Machine-learning estimates, not calculations

## Pnma Ru4Si3(001) on Pm-3m SrMnO3(100)
ML-predicted r2SCAN+rVV10 results
remark: this method failed a lab check: work of separation
W<sub>sep</sub>: 2.94 J/m²